At the ML-r2SCAN meta-GGA level, Fe2 Ge2 Mg6 Sn1 Zn1 [#49] shows a reflectance (dip in reflectance) of 52.8 %. According to ML-r2SCAN meta-GGA, Fe3 O1 Zr1 [#123] has a reflectance (dip in reflectance) of 47.0 %. According to ML-r2SCAN meta-GGA, Ag1 Cu1 Sn1 [#186] has a reflectance (dip in reflectance) of 62.6 %. According to ML-r2SCAN meta-GGA, Au2 In2 Sc1 Zn2 [#88] has a reflectance (dip in reflectance) of 59.6 %. According to ML-r2SCAN meta-GGA, Ga2 Hf1 Rh3 [#164] has a reflectance (dip in reflectance) of 39.2 %. At the ML-r2SCAN meta-GGA level, YZr2Cr2 [I4mm] shows a reflectance (dip in reflectance) of 47.3 %. At the ML-r2SCAN meta-GGA level, In2 Ir1 Mg3 Rh2 [#194] shows a reflectance (dip in reflectance) of 41.9 %. At the ML-r2SCAN meta-GGA level, Al3 C1 Lu3 N1 Sn2 [#123] shows a reflectance (dip in reflectance) of 45.4 %. At the ML-r2SCAN+rVV10 level, Y4SnBiN [Cmcm] shows a reflectance (dip in reflectance) of 33.4 %. At the ML-r2SCAN meta-GGA level, GdZnIn2Au14 [P4/mbm] shows a reflectance (dip in reflectance) of 51.8 %. At the ML-r2SCAN meta-GGA level, Ag3 Al4 Mg1 Yb2 [#115] shows a reflectance (dip in reflectance) of 46.5 %. According to ML-r2SCAN meta-GGA, Al1 Ca1 Rh2 [#123] has a reflectance (dip in reflectance) of 44.0 %.